Fe$_2$La$_5$Si (P4/mmm) | ML-r2SCAN meta-GGA | bulk modulus: 42.0 GPa
Si$_6$Zr$_3$O (Cmc2$_1$) | ML-r2SCAN meta-GGA | bulk modulus: 132 GPa
Ti6BeBi2 (P-62m) | ML-r2SCAN meta-GGA | bulk modulus: 106 GPa
HfInGa2N4 (P-4m2) | ML-r2SCAN meta-GGA | bulk modulus: 173 GPa
K2Cd(SeS4)2·2H2O (P-1) | ML-r2SCAN meta-GGA | bulk modulus: 14.4 GPa
Sc$_3$Mg$_2$Rh$_3$ (P-62m) | ML-r2SCAN meta-GGA | bulk modulus: 96 GPa
Ho$_3$Pt$_4$ (R-3) | ML-r2SCAN meta-GGA | bulk modulus: 129 GPa
LaMg$_2$Ni$_3$ (P6/mmm) | ML-r2SCAN meta-GGA | bulk modulus: 85 GPa
Ag$_2$OsWAu$_4$ (P1) | ML-r2SCAN meta-GGA | bulk modulus: 158 GPa
ordered BiTe$_{0.5}$Se$_{2.5}$ (P-3) | ML-r2SCAN+rVV10 | bulk modulus: 27.0 GPa
LiTi$_4$Ge$_4$Se$_{12}$ (R3m) | ML-r2SCAN+D4 | bulk modulus: 36.1 GPa
Mo$_6$Ir$_3$PtN$_2$ (R32) | ML-r2SCAN meta-GGA | bulk modulus: 336 GPa
Hf$_5$TaC$_4$ (C2/m) | ML-DFT (PBEsol) | bulk modulus: 190 GPa
CaMg$_2$Pt$_9$ (R3m) | ML-r2SCAN meta-GGA | bulk modulus: 183 GPa
Mg$_2$HgSnSe$_2$S$_2$ (Fmm2) | ML-r2SCAN meta-GGA | bulk modulus: 44.3 GPa
MgSnAsP (R-3) | ML-r2SCAN+rVV10 | bulk modulus: 54 GPa